Estimated by a model fitted to DFT

Compound  Case  Functional  Remark  Transition level above valence band (+1/0) [eV]
bulk hexagonal BN  Fe interstitial with an extra H atom between lattice sites as its nearest neighbour  estimated HSE06  shallow levels aren't counted  2.44
4H-SiC  nearest-neighbor pair of a Fe atom at an interstitial site and Cl substituting for Si  surrogate HSE06  shallow levels aren't counted  1.79